Learned estimates of DFT results for known or invented materials (not calculations).

At the ML model of a dielectric-dependent hybrid+SOC level, SrTi0.75Ge0.25O3/KTaO3 on LaGaO3(001) (remark: this method failed a lab check) shows a conduction-band edge of KTaO3 above that of SrTi0.75Ge0.25O3 of -0.20 eV.
According to ML-r2SCAN+rVV10, quasi-harmonic to first order, Cd2SiS4 (space group I-42m) has a r²SCAN orientation-averaged coefficient of linear thermal expansion at 300 K of 6.7 ppm/K.
At the ML-r2SCAN with HSE06's shift level, a-LaAsSe (atomic ratio La:As:Se = 23:30:47) (remark: a learned potential made the glass; this method failed a lab check) shows an estimated optical band gap Eg from the Tauc plot of 1.75 eV.
According to ML-DFT-r2SCAN, the (101) surface of Li3YI2Br4 (space group P21/c) has a γ_surf of 0.14 J/m^2.
At the ML-DFT-HSE06 level, Ni vacancy in ScVNi2Sn2 (space group Pmn21) (remark: further charges may be stable) shows a (0/+) level relative to the valence band maximum of 0.24 eV.
At the ML-G0W0 from HSE06 with spin-orbit coupling level, Cs3Mo2O8 (space group C2/c, monoclinic) shows an estimated bandgap of 5.06 eV.
According to ML-HSE06+SOC, AlAs/In0.0625Al0.9375As on GaAs(001) (remark: this method failed a lab check) has a conduction-band edge of In0.0625Al0.9375As above that of AlAs of 0.02 eV.
According to ML-HSE06, on the structure from r2SCAN+U, IrFeIn2O6 (space group P2_1/c, monoclinic) has an ion-clamped dielectric constant from the HSE06 hybrid functional of 5.97.
According to ML-DFT-r2SCAN, Mg4ZrIn5 (space group P4/mmm, tetragonal) has a formation energy from the elements of -0.18 eV atom⁻¹.
At the ML-DFT-r2SCAN level, Sc2Ni3RhSi4 (space group R32, rhombohedral) shows a formation energy from the elements of -0.85 eV atom⁻¹.
According to ML-DFT-r2SCAN, CoScGe metallic glass (atomic ratio Co:Sc:Ge = 68:14:18) (remark: a learned potential made the glass; the modulus is about 15% above a fully relaxed glass's) has a Young's modulus of 125 GPa.
At the ML-DFT-r2SCAN level, a ZrMgAs(110) slab (space group Pmmn, orthorhombic) shows a WF of 3.60 eV.
According to ML-r2SCAN with HSE06 band edges, a scandium monovacancy (VSc) in Sc3Ag3Sb4 (space group I-43d, cubic) (remark: further charges may be stable) has a (-/0) level relative to the valence band maximum of 0.01 eV.
According to ML-DFT-r2SCAN, a neutral platinum monovacancy (VPt) in Co3Pt7 (space group C2/m, monoclinic) (under platinum-rich conditions) has a formation energy E_f of 1.29 eV.
At the ML-DFT-r2SCAN level, a dilute Cr impurity in ruthenium (Ru) (space group P6_3/mmc, hexagonal) shows a dissolution energy from the elemental solute of 0.19 eV.
According to ML-r2SCAN with HSE06 band edges, Ca5Sb3 on diamond(111) (remark: this method failed a lab check) has an electron Schottky barrier of 3.93 eV.
According to ML-DFT-r2SCAN, Sr2Ho4TaP3Pt9 (space group I-4m2) (remark: 4f levels left out) has an estimated bandgap of 0.00 eV.
At the ML-DFT-HSE06 level, SrCoRuO6 (space group P312, trigonal) shows a high-frequency dielectric constant of 7.46.
According to ML-DFT-r2SCAN, a Hf5B2(11-20) slab (space group P-6m2, hexagonal) has a WF of 3.31 eV.
According to ML-DFT-r2SCAN, a Ca6N3ClBr2(0001) slab (space group P-3m1, trigonal) has a γ_surf of 0.50 J/m^2.
According to ML-DFT-HSE06, Y5Sb (space group Cmmm) has an estimated bandgap of 0.00 eV.
According to ML-r2SCAN+rVV10 with HSE06 band edges, the single-layer HfS2/Cu3Au(111) interface (remark: this method failed a lab check) has an electron Schottky barrier of 0.27 eV.
According to ML-HSE06+SOC, the HgCdS (Hg fraction 0.5)/CdMgS (Cd fraction 0.5) heterojunction, coherently strained to (001)-oriented In0.375Al0.625As (remark: this method failed a lab check) has a conduction-band edge of Cd0.5Mg0.5S above that of Hg0.5Cd0.5S of 1.24 eV.
According to ML-DFT-r2SCAN, BSeO4F (space group P3, trigonal) has a static relative permittivity of 4.79.
At the ML-DFT-r2SCAN level, a NiAs/GaAs(001) stack shows an areal energy density of the interface of 1.00 J/m^2.
According to ML-DFT-r2SCAN, Ca5Au2Ru5 (space group C2/m, monoclinic) has an estimated bandgap of 0.00 eV.
At the ML-DFT-r2SCAN level, SrCaIn14Cu3Au3 (space group P4mm, tetragonal) shows a ħω_p of 5.17 eV.
According to ML-DFT-r2SCAN, Ni9Pt2Sb (space group P-3m1, trigonal) has a ħω_p of 4.18 eV.
At the ML-DFT-r2SCAN level, HfNbV (space group Imma, orthorhombic) shows a bulk modulus K of 129 GPa.
At the ML-DFT-r2SCAN level, selenium trioxide (SeO3) (space group P4_12_12, tetragonal) shows an estimated bandgap of 2.61 eV.
According to ML-r2SCAN+rVV10, Ga4GeS4 (space group I-4, tetragonal) has an isotopically pure average lattice thermal conductivity at 300 K (r2SCAN, BTE) of 12.2 W/(m K).
At the ML-DFT-r2SCAN level, Y2ZnGa2 (space group C2/m, monoclinic) shows a shear modulus of elasticity of 54 GPa.